Surrogate-model predictions

{"formula": "perovskite Ti3AlN(100)/cubic ScAs(100) interface", "xc": "ML-r2SCAN+rVV10", "work per unit area to separate the interface into two free surfaces [J/m²]": 1.69}